Estimated by a model fitted to DFT

| Crystal | Symmetry | Case | Functional | Result |
|---|---|---|---|---|
| θ-Al2O3 | - | substitutional Mg on the Al sublattice paired with a P atom occupying an O site | surrogate HSE06 | binding energy, neutral complex from neutral partners 2.54 eV |
| quartz (SiO2) | P3221 | one Mg atom in place of a host Si atom as a nearest neighbour of substitutional Zn on the Si site | ML-estimated HSE06 | binding energy (Fermi level at mid-gap) -1.12 eV |
| diamond | - | nearest-neighbor pair of interstitial H and Te substituting for C | ML-HSE06 | fixed-charge binding energy for Te_C(+1) + H_i(0) → Te_C–H_i(+1) 2.82 eV |
| zinc-blende ZnTe | - | extra, interstitial H atom beside Sr on the Zn site | surrogate HSE06 | energy lowering upon pairing, Sr_Zn(0) + H_i(+1) → Sr_Zn–H_i(+1) 0.28 eV |
| 4H-SiC | - | C_i-Cl_i pair | estimated HSE06 | binding energy of the pair in charge state -1 2.38 eV |
| HfSiO4 | I41/amd | Mg on Si's site next to a vacancy of Hf | ML-predicted HSE06 | binding energy, neutral complex from neutral partners 2.43 eV |
| rutile GeO2 | - | C on O's site next to C on O's site | ML-estimated HSE06 | binding energy of the pair in charge state +5 3.05 eV |
| wurtzite AlN | - | complex of As substituting for N and Y on the Al site | ML-HSE06 | binding energy (attraction positive) for As_N(0) + Y_Al(0) → As_N–Y_Al(0) -0.19 eV |
| Hf0.5Zr0.5O2 in hafnia's polar orthorhombic form, with Hf and Zr in alternate (001) planes | - | La on Zr's site next to Sc on Zr's site | estimated HSE06 | complex binding energy with E_F at the conduction band's bottom -0.11 eV |
| wurtzite ZnO | - | complex of a Ga atom occupying a Zn site and Ta replacing a Zn atom | ML-HSE06 | binding energy in the neutral charge state -0.48 eV |
| wurtzite GaN | P63mc | Sr_Ga-V_N pair | surrogate HSE06 | association energy for Sr_Ga(0) + v_N(+2) → Sr_Ga–v_N(+2) 2.73 eV |
| sphalerite (ZnS) | - | complex of P at a site normally held by S and the Y_Zn substitutional defect at nearest-neighbour separation | surrogate HSE06 | binding energy at E_F = the conduction band's bottom 0.41 eV |